# Approximate values from a learned model

According to ML-r²SCAN, SrAg₂Al₃ (P6/mmm, no. 191) has a reflectance (dip in reflectance) of 54 %.